formula	space group	method	result
Cs2SnTe3	P21/c	ML-r2SCAN+rVV10	incompressibility 11.6 GPa
Tl3NaFe2O8	P-3m1	ML-HSE06	predicted VBM–CBM gap 1.89 eV